Q: What does ML-DFT (r2SCAN) give for calcium tellurate in Cmc2₁, orthorhombic?
A: The predicted bandgap volume deformation potential αV is -4.94 eV.

Q: What does ML-DFT (r2SCAN) give for Pd₄Ag₃Zn in P4/mmm, tetragonal (remark: probably metallic, and in good metals electrons carry most of the heat)?
A: The minimum phonon thermal conductivity is 0.733 W/m-K.

Q: What does ML-DFT (r2SCAN) give for Sr4Nb2VClO11 in P4/n?
A: The phonon free energy Fph(200 K) is 44.0 meV atom⁻¹.

Task: estimate the ML-HSE06+SOC result for the interface of InP₁₋ₓSbₓ (x = 0.3125) with Hg₀.₄₃₇₅Cd₀.₀₆₂₅Mg₀.₅S₀.₄₃₇₅Te₀.₅₆₂₅ (substrate: AlAs₀.₃₁₂₅Sb₀.₆₈₇₅(110)).
Answer: predicted bandgap of InP₀.₆₈₇₅Sb₀.₃₁₂₅ 0.517 eV

Task: estimate the ML-DFT (r2SCAN) result for Tl₂TiNi₅B₂ in P4/mbm, tetragonal.
Answer: ε2 at 1.25 eV excluding the intraband (Drude) term 26.4

Q: What does ML-r2SCAN shifted to the HSE06 gap give for Cu₂CdSiTe₄ in I4̄2m, tetragonal?
A: The predicted optical absorption onset relative to Eg is 0.080 eV.

Q: What does ML-DFT (r2SCAN) give for Mn₈Te₁₆Mo₃Os in Fd3̄m, cubic?
A: The atomic volume is 27.0 A^3/atom.

Q: What does ML-r2SCAN+rVV10 shifted to the HSE06 gap give for Mg(NH₃)₂Br₂ in C2/m, monoclinic?
A: The Abbe number is 42.6.